Estimates for ideal, clean interfaces

formula, method, remark, work of separation [J/m²]
BaNb4O6(100) (P4/mmm)/AcOCl(001) (P4/nmm) interface, ML-predicted r2SCAN+rVV10, this method failed a lab check: work of separation, 0.72